Estimated by a model fitted to DFT

With surrogate HSE06, we obtain for a pair made of a Cu interstitial defect and a Cu interstitial defect (Cu_i–Cu_i) in monoclinic ZrO2 (remark: shallow levels aren't counted) a transition level ε(2-/0) measured from the VBM of 4.87 eV.

With ML-predicted HSE06, we obtain for a pair made of a P substitutional on C and a Pd substitutional on Si (P_C–Pd_Si) in 3C-SiC (F-43m, #216) an E_bind (positive = bound) for (P_C-Pd_Si)[+] formed from P_C[+] + Pd_Si[0] of 0.5 eV.

With surrogate r2SCAN, we obtain for La interstitial migration in BN (F-43m, #216) (zinc-blende, q=+3) a migration barrier of 2.97 eV.

With ML-estimated HSE06, we obtain for a pair made of an Y substitutional on Ce and a Zr substitutional on Ce (Y_Ce–Zr_Ce) in ceria (CeO2) an E_bind (positive = bound) for (Y_Ce-Zr_Ce)[0] formed from Y_Ce[-] + Zr_Ce[+] of 0.42 eV.

Calculations on vanadium interstitial migration in AlAs (F-43m, #216) (zinc-blende, q=0) with surrogate r2SCAN yield a migration barrier of 1.42 eV.

Calculations on Al interstitial migration in Cu2O (Pn-3m, #224) (cuprite, q=+1) with estimated r2SCAN yield a migration barrier of 0.9 eV.

With estimated HSE06, we obtain for a pair made of a K substitutional on Hf and a Ta substitutional on Hf (K_Hf–Ta_Hf) in baddeleyite-type HfO2 (remark: shallow levels aren't counted) a transition level ε(2-/0) measured from the VBM of 1.59 eV.

Calculations on a pair made of a Hf substitutional on Sn and a F interstitial defect (Hf_Sn–F_i) in rutile SnO2 with ML-HSE06 (remark: shallow levels aren't counted) yield a transition level ε(0/+) measured from the VBM of 0.39 eV.

Calculations on a pair made of a C substitutional on Ga and a Li interstitial defect (C_Ga–Li_i) in wurtzite GaN (P6_3mc, #186) with surrogate HSE06 yield an E_bind (positive = bound) for neutral pair from neutral constituents of 0.95 eV.

With ML-estimated r2SCAN, we obtain for Al interstitial migration in ZrSiO4 (I4_1/amd, #141) (zircon-type, q=+1) a migration barrier of 1.3 eV.

With surrogate HSE06, we obtain for Sb interstitial migration in C (Fd-3m, #227) (diamond-cubic, q=-1) a migration barrier of 4.56 eV.

Calculations on a pair made of a Hf substitutional on Ga and an O vacancy (Hf_Ga–V_O) in InGaZnO4 (P2/m, #10) (atomically ordered alloy) with ML-HSE06 yield an E_bind (positive = bound) for p-type limit, EF = Ev of -0.69 eV.

With ML-predicted HSE06, we obtain for a pair made of a C substitutional on O and a N substitutional on O (C_O–N_O) in wurtzite ZnO (P6_3mc, #186) an E_bind (positive = bound) for (C_O-N_O)[+] formed from C_O[+] + N_O[0] of 2.39 eV.

With estimated HSE06, we obtain for a pair made of a P substitutional on N and an O interstitial defect (P_N–O_i) in β-Si3N4 (P6_3/m, #176) an E_bind (positive = bound) for (P_N-O_i)[2+] formed from P_N[2+] + O_i[0] of 3.06 eV.

With ML-predicted r2SCAN, we obtain for Pt-vacancy-assisted migration of Pt-site Re in Pt (Fm-3m, #225) (fcc) a migration barrier of 1.72 eV.

Calculations on Be interstitial migration in GaAs (F-43m, #216) (zinc-blende, q=0) with ML-estimated HSE06 yield a migration barrier of 0.84 eV.

With surrogate HSE06, we obtain for a pair made of a Cd substitutional on Si and a N substitutional on O (Cd_Si–N_O) in α-quartz SiO2 (P3_221, #154) an E_bind (positive = bound) for EF = Ev + Eg/2 of 0.66 eV.

Calculations on Cd-vacancy-assisted migration of Cd-site Ge in CdTe (F-43m, #216) (zinc-blende, q=0) with surrogate r2SCAN yield a migration barrier of 1.73 eV.

Calculations on Se on O's site next to a vacancy of La in rhombohedral LaAlO3 (R-3c) with ML-predicted HSE06 (remark: shallow levels aren't counted) yield a transition level ε(+/3+) measured from the VBM of 0.82 eV.

With surrogate HSE06, we obtain for Li on Mo's site next to P on Mo's site in 2H-MoS2 (P63/mmc) an E_bind (positive = bound) for (Li_Mo-P_Mo)[-] formed from Li_Mo[-] + P_Mo[0] of 0.93 eV.

With surrogate HSE06, we obtain for a pair made of an Al substitutional on Ga and a Ta substitutional on Ga (Al_Ga–Ta_Ga) in β-Ga2O3 (C2/m, #12) an E_bind (positive = bound) for (Al_Ga-Ta_Ga)[0] formed from Al_Ga[0] + Ta_Ga[0] of 0.02 eV.

Calculations on Ga interstitial migration in La2O3 (P-3m1, #164) (hexagonal, q=-1) with estimated HSE06 yield a migration barrier of 0.81 eV.

Calculations on a pair made of an Al substitutional on Hf and an In substitutional on Zr (Al_Hf–In_Zr) in HfZrO4 (Pc, #7) (atomically ordered alloy) with surrogate HSE06 yield an E_bind (positive = bound) for (Al_Hf-In_Zr)[0] formed from Al_Hf[0] + In_Zr[0] of 1.2 eV.

Calculations on a pair made of a S substitutional on O and a Zn substitutional on In (S_O–Zn_In) in bixbyite In2O3 (Ia-3, #206) with ML-HSE06 (remark: shallow levels aren't counted) yield a transition level ε(-/+) measured down from the CBM of 0.53 eV.